Estimates, from a fitted model

For each compound: ML-estimated phononic thermal conductivity [W/(m K)]; ML-estimated formation enthalpy per atom [eV/atom]; ML-estimated atomic volume [Å³]; ML-estimated Young's modulus E [GPa]; ML-estimated microhardness [gigapascals]
AuSb₂Tb | 1.93, -0.74, 23.6, 78, 2.05
Cs3Sc3Zn3Sb4Te15 | 0.498, -0.77, 34.3, 30, 1.44
GeBi3BTe7 | 0.464, -0.16, 29.8, 45, 0.99
CuSbY | 4.09, -0.77, 21.8, 120, 3.57
Mn3SbAsS3 | 2.39, -0.63, 19.58, 68, 2.27
Pd₀.₇W₀.₃Se₂ (space group P-6m2) | 3.59, -0.34, 21.9, 43, 2.00
NdCuP2 | 4.91, -0.97, 18.21, 130, 4.51
Ca₀.₉₈Fe₄As₃.₀₂Sb₉.₀₆ | 1.70, -0.23, 21.0, 130, 4.77